Predictions of a model fitted to DFT for real and hypothetical materials

When Ca6Zn5Te (space group Immm, #71) is calculated with ML-r2SCAN, the lowest plasma frequency is 3.49 eV. We ran ML-r2SCAN+rVV10 on Th4MnTe3 (space group Cmmm, #65) and found that its lowest plasma frequency is 1.64 eV. When MoTa2Ga (space group P42/mmc, #131) is calculated with ML-r2SCAN, the lowest plasma frequency is 3.68 eV. When W2CrGa (space group Ama2) is calculated with ML-r2SCAN, the lowest plasma frequency is 3.11 eV. We ran ML-r2SCAN on Cu2PdSe4 (space group Imma) and found that its lowest plasma frequency is 2.64 eV. When VTcGe (space group Pmmm, #47) is calculated with ML-r2SCAN, the lowest plasma frequency is 2.43 eV. We ran ML-r2SCAN+rVV10 on Y17B2Te8As2Ru9 (space group R-3m, #166) and found that its lowest plasma frequency is 1.67 eV. When HgFeSi2 (space group Cmcm, #63) is calculated with ML-r2SCAN, the lowest plasma frequency is 2.04 eV. We ran ML-r2SCAN on La3IrGa3Si2 (space group P-62m, #189) and found that its lowest plasma frequency is 2.45 eV. When Mg2Ir3Ge (space group R-3m, #166) is calculated with ML-r2SCAN, the lowest plasma frequency is 3.00 eV. When Ba4Ni3Ga (space group Pmm2, #25) is calculated with ML-r2SCAN, the lowest plasma frequency is 1.27 eV. We ran ML-r2SCAN on Zn2ZrGa (space group Pmmn, #59) and found that its lowest plasma frequency is 3.67 eV. We ran ML-r2SCAN on LiLa5Cu4NiAg6 (space group C2/m, #12) and found that its lowest plasma frequency is 2.60 eV. We ran ML-r2SCAN on BaYPd2Ta4 (space group Amm2, #38) and found that its lowest plasma frequency is 1.74 eV. We ran ML-r2SCAN on Ti3Ni4Sc2 (space group P-3m1) and found that its lowest plasma frequency is 2.18 eV. When ZrZnGa2 (space group P4/mmm) is calculated with ML-r2SCAN, the lowest plasma frequency is 5.68 eV. When AgPt4Zn6 (space group I-42m, #121) is calculated with ML-r2SCAN, the lowest plasma frequency is 4.74 eV. We ran ML-r2SCAN on Ca2Ti6Nb3Ga4Fe3 (space group P3m1) and found that its lowest plasma frequency is 0.85 eV. We ran ML-r2SCAN on Y7RhSr5 (space group Cmcm) and found that its lowest plasma frequency is 1.09 eV. We ran ML-r2SCAN on Ti7V2B10Ir3 (space group P3m1) and found that its lowest plasma frequency is 1.78 eV. We ran ML-r2SCAN on MgPdCu (space group Ama2, #40) and found that its lowest plasma frequency is 5.72 eV. We ran ML-r2SCAN on BaY3Cd4 (space group C2/m, #12) and found that its lowest plasma frequency is 2.47 eV. When Yb3Sm11 (space group Immm, #71) is calculated with ML-r2SCAN, the lowest plasma frequency is 1.50 eV. We ran ML-r2SCAN on Yb7Mg7VPt7W2 (space group I-4) and found that its lowest plasma frequency is 1.33 eV. We ran ML-r2SCAN on Ti3Fe2Si4 (space group C2/m) and found that its lowest plasma frequency is 1.57 eV. We ran ML-r2SCAN on SrCa2YIr2Rh2 (space group P4/mmm, #123) and found that its lowest plasma frequency is 5.05 eV. We ran ML-r2SCAN on CaY3Co5Po4Rh15 (space group Cmc21, #36) and found that its lowest plasma frequency is 1.42 eV. We ran ML-r2SCAN on LaMo3 (space group Pmmn, #59) and found that its lowest plasma frequency is 2.11 eV. We ran ML-r2SCAN on SrCuAuP (space group P4/nmm, #129) and found that its lowest plasma frequency is 1.35 eV. When Y3Al3SnGe12Rh9 (space group P312, #149) is calculated with ML-r2SCAN, the lowest plasma frequency is 1.60 eV. When Li5Ge3 (space group P63/mcm, #193) is calculated with ML-r2SCAN, the lowest plasma frequency is 2.47 eV. We ran ML-r2SCAN on Ti2YAu (space group P4mm, #99) and found that its lowest plasma frequency is 2.11 eV.